Approximate values: calculated results with some random noise added.

In the approximate hybrid DFT (HSE06) description of the (P_{Si} + P_{Si}) complex in zircon-type hafnium orthosilicate, the trap level Et − Ev (+2/0) is about 5.6 eV.
Our approximate DFT (r2SCAN) estimate of the trap level Et − Ev (0/-2) for the (Ge_{Al} + Zn_{Al}) complex in AlN (aluminum nitride) is 4.77 eV.
According to approximate DFT (r2SCAN), the trap level Et − Ev (+3/0) for the (Al_{Hf} + C_{O}) complex in HfZrO4 (HZO) (Pc, no. 7, ordered alloy structure) equals 2.9 eV.
Checked the approximate hybrid DFT (HSE06) trap level Et − Ev (+3/+2) for the (W_{In} + H_{i}) complex in InGaZnO4 (IGZO) (P2/m, no. 10, ordered alloy structure) and got 2.3 eV.
[approximate hybrid DFT (HSE06)] The trap level Et − Ev (+1/0) for Hf on La's site next to a vacancy of La in hexagonal La2O3 (P-3m1) is 1.22 eV.
What does approximate hybrid DFT (HSE06) give for the trap level Et − Ev (+1/0) of the (N_{O} + V_{O}) complex in MgO (magnesia)? about 3.4 eV.
The trap level Et − Ev (+2/0) for the (Cl_{S} + H_{i}) complex in zincblende zinc sulphide (remark: Cl_S–H_i(+2) is lower with its parts further apart), according to approximate DFT (r2SCAN), is 1.17 eV.
With approximate DFT (r2SCAN), the trap level Et − Ev (+1/0) for Sn on Hf's site next to interstitial O in monoclinic HfO2 (P21/c) is about 0.46 eV.
